crystal, space group, theory, remark, result
PbTi3O7, C2, ML-r2SCAN, -, "average lattice thermal conductivity κ_L at room temperature without isotope scattering (Boltzmann transport equation, r2SCAN) 2.45 W/m-K"
glassy Ta₂O₅-CaO-ZrO₂ (molar ratio 57.5:36.2:6.3), -, ML-r2SCAN+rVV10, a learned potential made the glass, E-modulus 87 GPa